These calculated values have been blurred a little, so none is exact

{"compound": "3C-silicon carbide", "system": "interstitial Cu diffusion, +1 charge state", "method": "approximate r2SCAN", "migration energy (Em) for three-dimensional transport [eV]": 1.83}
{"compound": "c-indium oxide", "system": "O_i-H_i complex", "method": "approximate HSE06", "ε(+/2+) − Ev [eV]": 0.57}